Estimates for ideal, clean interfaces

Calculations on bcc W(110)/hexagonal Sc5Ge3(10-11) with surrogate r²SCAN+rVV10 yield a work of separation of 3.21 J/m².
Calculations on hexagonal Ru7B3(10-10)/bcc Ra(110) with surrogate r²SCAN+rVV10 yield a work of separation of 2.39 J/m².
With surrogate r²SCAN+rVV10, we obtain for hexagonal Ta4AlC3(0001)/cubic HfRu(110) a work of separation of 4.61 J/m².
With surrogate r²SCAN+rVV10, we obtain for SnSe(010) [Cmcm]/InSe(0001) [P-6m2] a work of separation of 0.31 J/m².
With surrogate r²SCAN+rVV10, we obtain for Cmcm TiSi2(021) on I4/mmm Gd2BiO2(103) a work of separation of 1.41 J/m².
With surrogate r²SCAN+rVV10, we obtain for F-43m TiPtSn(110) on P-4m2 InGaSb2(100) [zincblende (110)] a work of separation of 2.23 J/m².
With surrogate r²SCAN+rVV10, we obtain for hexagonal Zn(10-10)/η′-Cu6Sn5(110) a work of separation of 1.74 J/m².
With surrogate r²SCAN+rVV10, we obtain for hexagonal Zr(0001)/rhombohedral KPrO2(0001) (remark: this method failed a lab check: work of separation) a work of separation of 0.44 J/m².
Calculations on tetragonal MoSi2(101)/orthorhombic FeAl3Si2(110) with surrogate r²SCAN+rVV10 yield a work of separation of 3.03 J/m².
With surrogate r²SCAN+rVV10, we obtain for P63/mcm Hf5Si3(10-11) on Fm-3m Ag(110) a work of separation of 2.74 J/m².
Calculations on orthorhombic CoGe2(201)/fcc Pd(110) with surrogate r²SCAN+rVV10 yield a work of separation of 3.77 J/m².
Calculations on monoclinic XeF4(10-2)/cubic ZnSe(110) with surrogate r²SCAN+rVV10 yield a work of separation of 0.67 J/m².